A fitted model's guesses for materials that may not exist (not calculations)

Crystal, Symmetry, System, Method, Result
tetragonal Zr4TaN4, I4/m, (001) surface plane, ML-r2SCAN meta-GGA, OH adsorption energy (r2SCAN) -1.8 eV
YZn11, I41/amd, (118) surface, ML-RPBE, RPBE-calculated hydrogen adsorption energy ΔE_H* -0.1 eV
orthorhombic CsCaInS3, Pnma, (013) surface plane, an ML model of the study of adsorption in HSE06 (starting from r2SCAN+rVV10's structures), energy of oxygen adsorption with the Heyd–Scuseria–Ernzerhof (HSE06) functional 1.7 eV
rhombohedral La3Al2Ag5Hg4Bi2, R32, (01-15) surface plane, an ML model of the study of adsorption in HSE06+D4 (starting from r2SCAN's structures), HSE06-D4 adsorption energy of H2O -0.9 eV
Mo2N, P4/nmm, (001) surface, an ML model of the study of adsorption in HSE06+D4 (starting from r2SCAN's structures), energy change on hydrogen adsorption using the HSE06 hybrid functional with Grimme's D4 dispersion -0.4 eV
orthorhombic PtSiSb2, Pbcn, (010) surface plane, ML-r2SCAN meta-GGA, ΔE_H* (r2SCAN) -0.3 eV
hexagonal Pr2Cu3Ni4Pt3, P-6m2, (10-11) surface plane, ML-RPBE, energy of adsorption of OH (GGA-RPBE) -0.9 eV
cubic FeV4, Im-3m, (111) surface plane, an ML model of the study of adsorption in HSE06 (starting from r2SCAN's structures), ΔE_ads(CO) at the HSE06 level -2.9 eV
cubic LuScPt4, F-43m, (111) surface plane, "ML-BEEF-vdW, on RPBE's structures", E_ads(C) from BEEF-vdW 2.2 eV
rhombohedral Ti17CrO3, R3m, (11-23) surface plane, ML-RPBE, RPBE-calculated sulfur adsorption energy ΔE_S* -3.7 eV
tetragonal CuY, P4/mmm, (101) surface plane, ML-r2SCAN meta-GGA, H2O adsorption energy (r2SCAN) -0.9 eV
orthorhombic Na2CuAl3Si3, Imm2, (103) surface plane, ML-RPBE, RPBE-calculated hydrogen adsorption energy ΔE_H* -0.2 eV
tetragonal BaAs6Ge2, P4/mmm, (001) surface plane, ML-RPBE, RPBE-calculated chlorine adsorption energy ΔE_Cl* -1.1 eV
monoclinic La9In9Ni5Rh7, P21/c, (100) surface plane, ML-RPBE, RPBE-calculated carbon adsorption energy ΔE_C* 2.6 eV
orthorhombic Sr3EuO4, Cmmm, (111) surface plane, an ML model of the study of adsorption in HSE06+D4 (starting from r2SCAN's structures), energy change on hydrogen adsorption using the HSE06 hybrid functional with Grimme's D4 dispersion -0.6 eV
tetragonal CAu3, I4/mmm, (112) surface plane, ML-RPBE, RPBE-calculated sulfur adsorption energy ΔE_S* -0.4 eV